Estimates from a network trained on simulations for real and hypothetical materials (not first-principles results):

We ran ML-r2SCAN on the PdTe/AlGaN$_2$(0001) interface and found that its interfacial energy is 1.4 J m-2. When Sc3RuC4 on Si(111) is calculated with ML-r2SCAN, the interfacial energy is 0.3 J m-2.